These calculated values have been blurred a little, so none is exact.

Q: What is the approximate DFT (r2SCAN) energy of segregation to the interface from within Si0.75Ge0.25 for Tl in place of Ge or Si at the interface of Si0.75Ge0.25 on Si(110) (1.19×10¹⁴ per cm²) (remark: the alloy is an ordered stand-in)? A: -0.03 eV.
For interstitial Br at the Si0.5Ge0.5/Ge(001) interface (1.55×10¹⁴/cm²) (remark: the alloy is an ordered stand-in), approximate DFT (r2SCAN) gives the energy of segregation to the interface from within Si0.5Ge0.5 as about 0.0 eV.
At the approximate DFT (r2SCAN) level, the migration barrier in all three dimensions for Be hopping between interstitial positions in LaAlO3 (R-3c, no. 167, rhombohedral, q=+2) is 0.60 eV.
With the approximate r2SCAN (Ansatz, unrelaxed, k points: 2) functional, the segregation energy relative to the bulk for substitutional Ga on Ge site 3 of plane 4, with 1 Ge and 3 Si nearest neighbors, in sample 4 of an amorphous Ti0.50(Si,Ge)0.50 contact to Si0.5Ge0.5 works out to -0.38 eV.
The predicted valence band discontinuity ΔE_v (positive if higher in NdCuS2) for NdCuS2(001) on a MgCl2(0001) substrate (remark: 4f levels left out), using approximate r2SCAN+rVV10 with HSE06 band edges, is 3.3 eV.
Modelling Ge on C's site next to S on C's site in C (Fd-3m) with approximate hybrid DFT (HSE06), one finds that the pair binding energy (E_F at the CBM, energy released on pairing) is 0.03 eV.
Q: What is the approximate r2SCAN+rVV10 with HSE06 band edges conduction band discontinuity ΔE_c (positive if higher in HfO2) for P42/nmc HfO2(100) on F-43m GaN(110)? A: 1.7 eV.
